Machine-learning estimates, not calculations

With ML-estimated r²SCAN+rVV10, we obtain for NdPdBi(100) (F4̄3m) with a MoP(0001) (P6̄m2) overlayer (remark: this method failed a lab check: work of separation) a work of separation of 2.8 J/m².